About these data: all values are estimated by a machine-learned model of the named method and are neither calculated nor measured. Some random noise has been added.

Using surrogate r2SCAN+rVV10, we find that the interfacial work of separation (both surfaces relaxed, impurity retained by the one that binds it more strongly) for an overlayer of Ni(001) on YF3(111) (β-YF3 structure) with an amount of Ti equivalent to 0.89 ML at the buried interface (remark: this method failed a lab check: a work of adhesion's change between two substrates) is 1.63 J/m2.
Applied to the Rh(111)/rock salt-type VN(001) interface after the addition of an amount of H equivalent to 0.19 ML (remark: not checked against measurements), surrogate r2SCAN gives the relaxed separation work (lower of the values for leaving the impurity on the film or on the substrate) as 1.4 J/m².
The surrogate r2SCAN prediction for the relaxed work of adhesion of NiAl(110) bonded to Y-ended YB2(0001) (aluminium diboride structure) with O at 1/2 monolayer coverage in between (remark: not checked against measurements) is 1.0 J/m2.
Surrogate r2SCAN+rVV10 puts the interfacial work of separation for the Bi(0001)-on-V-ended VB2(0001) (aluminium diboride structure) interface carrying 13.8 atoms/nm² of N (remark: this method has passed no lab check, and failed one on pairs that react) at 0.4 J/m².
Surrogate r2SCAN+rVV10 relaxed separation work (lower of the values for leaving the impurity on the film or on the substrate) for the Sb(0001)/ruthenium diboride-type RuB2(110) boundary decorated with 2.12 ML of C (remark: this method has passed no lab check, and failed one on pairs that react): 0.6 J/m².
